ML estimates for materials that may not exist (not first-principles results).

rhombohedral Ca4N2HBr [R-3m], temperature: 300 K by ML-r2SCAN -> median lifetime (heat carriers) 6.2 ps
rhombohedral Sr3Sc4O9 [R-3], temperature: 300 K by ML-r2SCAN -> median lifetime (heat carriers) 2.67 ps
tetragonal cobalt indate [I41/amd], temperature: 300 K by ML-r²SCAN+U -> median lifetime (heat carriers) 48 ps
K4UAgIrO9 [C2/c], at 300 K by ML-r2SCAN -> median lifetime (heat carriers) 4.7 ps